Machine-learning estimates, not calculations

| formula | space group | case | method | remark | result |
|---|---|---|---|---|---|
| wurtzite GaN | P63mc | Fe on Ga's site next to Zr on Ga's site | ML-estimated DFT-HSE06 | - | pair binding energy (> 0 is attractive) for neutral defects 1.15 eV |
| HfO2 | Pca21 | Li on Hf's site next to interstitial Fe | ML-predicted DFT-HSE06 | - | pair binding energy (> 0 is attractive) for neutral defects 7.06 eV |
| alpha-Al₂O₃ | R3̄c | Y on the Al site adjacent to As on the Al site | ML-DFT-HSE06 | shallow levels aren't counted | trap level E_t − E_v (-2/-3) 7.79 eV |